Predictions of a model fitted to DFT for known or invented materials:

Task: estimate the ML-r2SCAN+rVV10 with HSE06 band edges result for monolayer WSSe (S side down) on NiSi2(111) (remark: this method failed a lab check).
Answer: electron injection barrier 0.5 eV

Task: estimate the ML-r2SCAN+rVV10 result for the (100) Pd$_{37}$Se$_6$ surface (Amm2).
Answer: vacuum work function 5.0 eV